Machine-learning estimates for known or invented materials (not calculations)

ML-DFT (r2SCAN) gives BaAg5In (I-4m2, No. 119) a resistivity at 300 K of 26.7 μΩ cm.

ML-DFT (r2SCAN) predicts that Nb4Ga6Ni3Se22 (Imm2) has a resistivity at 300 K of 139 μΩ cm.

ML-DFT-PBEsol predicts that MoMn2B4 (Immm) has a resistivity at 300 K of 12.5 μΩ cm.

ML-DFT (r2SCAN) gives Ni5GaS (P4/mmm, No. 123) a resistivity at 300 K of 33.7 μΩ cm.

ML-DFT (r2SCAN) gives Sr4ZnNi3C4 (Cc, No. 9) a resistivity at 300 K of 48 μΩ cm.

ML-PBEsol + spin-orbit coupling gives ThRuSi3 (I4mm, No. 107) a resistivity at 300 K of 28.5 μΩ cm.

ML-DFT (r2SCAN) predicts that PdScAlTe5 (P2/m) has a resistivity at 300 K of 84 μΩ cm.

ML-DFT-PBEsol gives ScGa6Co (P-4m2, No. 115) a resistivity at 300 K of 28.8 μΩ cm.

ML-DFT (r2SCAN) predicts that Ni3MnZn4 (I4/mmm, No. 139) has a resistivity at 300 K of 9.3 μΩ cm.

ML-DFT (r2SCAN) predicts that CaPd6As4 (P-6m2, No. 187) has a resistivity at 300 K of 65 μΩ cm.

ML-DFT (r2SCAN) predicts that MgW4O12 (Im-3m, No. 229) has a resistivity at 300 K of 13.6 μΩ cm.

ML-DFT (r2SCAN) gives LaAu11Sn (C2/m, No. 12) a resistivity at 300 K of 28.7 μΩ cm.

ML-DFT-PBEsol predicts that TbZrCu6 (P4/mmm, No. 123) has a resistivity at 300 K of 23.7 μΩ cm.

ML-DFT (r2SCAN) gives Nb9W6C10 (R-3c, No. 167) a resistivity at 300 K of 57 μΩ cm.

ML-DFT (r2SCAN) predicts that Ti4MoCo5 (P321) has a resistivity at 300 K of 50 μΩ cm.

ML-DFT (r2SCAN) predicts that Tm2Ga7Os2Pt (Pm-3m, No. 221) has a resistivity at 300 K of 51 μΩ cm.

ML-DFT (r2SCAN) predicts that Y2Ge17 (R-3m) has a resistivity at 300 K of 52 μΩ cm.

ML-DFT (r2SCAN) gives Mn3CN2 (Immm, No. 71) a resistivity at 300 K of 41.3 μΩ cm.

ML-DFT (r2SCAN) predicts that Zr2NbInB4 (P-6m2, No. 187) has a resistivity at 300 K of 17.4 μΩ cm.

ML-DFT (r2SCAN) predicts that Ta2InB2 (P-6m2) has a resistivity at 300 K of 16.0 μΩ cm.

ML-DFT (r2SCAN) predicts that HoRh2B2Co (P-31m) has a resistivity at 300 K of 25.3 μΩ cm.

ML-DFT (r2SCAN) gives Cr3PtC2 (P-6m2, No. 187) a resistivity at 300 K of 24.3 μΩ cm.

ML-DFT (r2SCAN) predicts that Zr4MoPd3 (P4/mmm, No. 123) has a resistivity at 300 K of 36.7 μΩ cm.

ML-DFT-PBEsol gives zirconium monoboride (R-3m, No. 166) a resistivity at 300 K of 16.8 μΩ cm.

ML-PBEsol + spin-orbit coupling gives Mg4Pt7As6 (Im-3m) a resistivity at 300 K of 79 μΩ cm.

ML-DFT (r2SCAN) gives Bi10As8Se9 (Cmmm, No. 65) a resistivity at 300 K of 101 μΩ cm.

ML-DFT (r2SCAN) predicts that CaMg (Pm-3m, No. 221) has a resistivity at 300 K of 8.7 μΩ cm.

ML-DFT-PBEsol predicts that Ag2BaMg2Ge2 (R-3m) has a resistivity at 300 K of 35.3 μΩ cm.

ML-DFT-PBEsol predicts that Zr2CSi (P63/mmc, No. 194) has a resistivity at 300 K of 21.5 μΩ cm.

ML-PBEsol + spin-orbit coupling predicts that ScNi2Cu4 (I4/mmm, No. 139) has a resistivity at 300 K of 11.3 μΩ cm.

ML-DFT (r2SCAN) gives Fe3Al2Si4 (Cmcm, No. 63) a resistivity at 300 K of 17.9 μΩ cm.

ML-DFT (r2SCAN) predicts that Si3SnB8Ru20 (P3121, No. 152) has a resistivity at 300 K of 111 μΩ cm.